Li3Cu8Se6 (space group F-43m) | ML-r2SCAN | permittivity at 633 nm (ε1) 7.6
AlBPt₂Sc₂ (space group P1̄) | ML-r2SCAN | permittivity at 633 nm (ε1) 1.9
lanthanum nickel germanide La₂Ni₃Ge (space group P6̄m2) | ML-r2SCAN | permittivity at 633 nm (ε1) -4.1
calcium rhodium antimonide CaRh₄Sb₃ (space group P4/mmm) | ML-r2SCAN | permittivity at 633 nm (ε1) 0.7
Al₅Ba₂Cu₂Ge₅Ir₂ (space group R3̄) | ML-r2SCAN | permittivity at 633 nm (ε1) 5.1
indium rhodium hafnium nitride InRhHfN (space group P4/nmm) | ML-r2SCAN | permittivity at 633 nm (ε1) 3.2
Ti2Pt9In (space group P4/mmm) | ML-r2SCAN | permittivity at 633 nm (ε1) 10.9
hafnium ruthenium silicide Hf₁₅RuSi₁₆ (space group Cm) | ML-r2SCAN | permittivity at 633 nm (ε1) 1.0
YbAu₃Bi₇ intermetallic (space group Cmcm) | ML-r2SCAN | permittivity at 633 nm (ε1) -10.2
LaNiPt₄ intermetallic (space group P6/mmm) | ML-r2SCAN | permittivity at 633 nm (ε1) -6.4
ordered Sr₀.₅Ca₀.₅IrGe (space group P4mm) | ML-r2SCAN | permittivity at 633 nm (ε1) 2.5
Sc3Ga4La (space group Cm) | ML-r2SCAN | permittivity at 633 nm (ε1) 1.8
Sc₉Zn₁₁Ni₄Au₁₄ intermetallic (space group R3m) | ML-r2SCAN | permittivity at 633 nm (ε1) -6.7
Ca₃InSn₂ intermetallic (space group P4/mmm) | ML-r2SCAN | permittivity at 633 nm (ε1) -10.0
Y₃Rh₇In₂ intermetallic (space group R3̄m) | ML-r2SCAN | permittivity at 633 nm (ε1) -9.4
NiPt6Si2 (space group P-62m) | ML-r2SCAN | permittivity at 633 nm (ε1) -3.9